Surrogate-model predictions

cubic TmIn3(100) deposited on orthorhombic Ag3Sn(001); ML-r2SCAN+rVV10; work of separation: 1.72 J/m2
Nb(110) on Mg-ended MgB2(0001) (aluminium diboride structure); ML-r2SCAN+rVV10 (remark: this method has passed no lab check, and failed one on pairs that react); work of separation: 2.86 J/m2
P63/mmc ZrNi3(10-10) on P6/mmm LaCu2(10-11); ML-r2SCAN+rVV10; work of separation: 3.24 J/m2
cubic lithium(110) deposited on orthorhombic chrome carbide (100); ML-r2SCAN+rVV10; work of separation: 2.42 J/m2
hexagonal tantalum diboride (10-11) deposited on cubic lanthanum monotelluride (100); ML-r2SCAN+rVV10; work of separation: 1.47 J/m2
trigonal discandium carbide (01-11) deposited on hexagonal tungsten carbide (10-10); ML-r2SCAN+rVV10; work of separation: 3.65 J/m2
tetragonal niobium phosphide (101) deposited on orthorhombic calcium sulfate (100); ML-r2SCAN+rVV10 (remark: this method failed a lab check: work of separation); work of separation: 0.86 J/m2
orthorhombic palladium diselenide (001) deposited on tetragonal silver gallium sulfide (101); ML-r2SCAN+rVV10; work of separation: 0.4 J/m2
cubic titanium nitride (100) deposited on hexagonal lutetium(10-11); ML-r2SCAN+rVV10; work of separation: 2.7 J/m2
tetragonal Pd4Se(001) deposited on orthorhombic calcium titanate (010); ML-r2SCAN+rVV10 (remark: this method failed a lab check: work of separation); work of separation: 1.7 J/m2
I4/m Ti5Se4(100) on I4/mmm Na2HgO2(001); ML-r2SCAN+rVV10 (remark: this method failed a lab check: work of separation); work of separation: 1.01 J/m2
cubic TbZn(100) deposited on orthorhombic BaAg2(011); ML-r2SCAN+rVV10; work of separation: 1.67 J/m2
tetragonal MnIr(110) deposited on cubic cobalt disilicide (110); ML-r2SCAN+rVV10; work of separation: 4.54 J/m2
R-3m Ti8C5(01-12) on Im-3m V(110); ML-r2SCAN+rVV10; work of separation: 4.16 J/m2
Fd-3m LuRh2(110) on Fm-3m Ir(111); ML-r2SCAN+rVV10; work of separation: 4.49 J/m2
monoclinic CuAl(10-1) deposited on rhombohedral RbTmS2(10-11); ML-r2SCAN+rVV10 (remark: this method failed a lab check: work of separation); work of separation: 0.92 J/m2